## Sn4SbSeS2 [P2/m], single Sb ↔ Se site swap, charge: 0
ML-r²SCAN results
E_f (close antisite pair): -0.07 eV

## Ba4Pd [I4/mmm], Pd and Ba on each other's sites, charge: 0
ML-r²SCAN results
E_f (close antisite pair): 2.79 eV

## ScBe3N3 [R-3], single Be ↔ Sc site swap, charge: 0
ML-r²SCAN+rVV10 results
E_f (close antisite pair): 3.00 eV

## In3Co [I41/acd], single Co ↔ In site swap, charge: 0
ML-r²SCAN results
E_f (close antisite pair): 1.76 eV

## SnPt [P63/mmc], single Pt ↔ Sn site swap, charge: 0
ML-r²SCAN results
E_f (close antisite pair): 3.04 eV

## GaFeSc [Imma], single Sc ↔ Ga site swap, charge: 0
ML-r²SCAN results
E_f (close antisite pair): 1.74 eV

## Au4Pd3Ta [P4mm], single Pd ↔ Ta site swap, charge: 0
ML-r²SCAN results
E_f (close antisite pair): 0.76 eV

## Ir3Nb [P63/mmc], single Ir ↔ Nb site swap, charge: 0
ML-r²SCAN results
E_f (close antisite pair): 3.16 eV